Rough figures, taken from calculations and perturbed at random

compound	symmetry	case	method	transition level above valence band (0/-1) [eV]
HfO2	Pca21	Sr on Hf's site next to Y on Hf's site	approximate HSE06	0.31